SrY₃Cu (P2₁/m)
functional: ML-r²SCAN
spin polarisation of current: -1 %

Y₆Sc₃Mn₃Si₈Ge₄ (R3̄)
functional: ML-r²SCAN
spin polarisation of current: 6 %

Ag3CoPd12 (P4/mmm)
functional: ML-r²SCAN
spin polarisation of current: 26 %

Y₂Zr₂In₃Ni₂Te₁₀ (Cmmm)
functional: ML-r2SCAN+rVV10
spin polarisation of current: -4 %

TaCo₄Al₃ (I4/mmm)
functional: ML-r²SCAN
spin polarisation of current: 58 %

Fe₆Pd₅ (C2/m)
functional: ML-r²SCAN
spin polarisation of current: 71 %

MgFeIr₂ (P4/mmm)
functional: ML-r²SCAN
spin polarisation of current: 42 %

LaNi₂Zn (R3m)
functional: ML-r²SCAN
spin polarisation of current: 8 %

YCo₆Si₆ (P6/mmm)
functional: ML-r²SCAN
spin polarisation of current: 5 %

HfTa₂Ir₉ (P4/mmm)
functional: ML-r²SCAN
spin polarisation of current: 0 %

Ti₆VGa (Pm3̄)
functional: ML-r²SCAN
spin polarisation of current: 2 %

Dy₂Al₅V₃FeAu₄ (P4̄2m)
functional: ML-r²SCAN
remark: 4f moments left out
spin polarisation of current: 2 %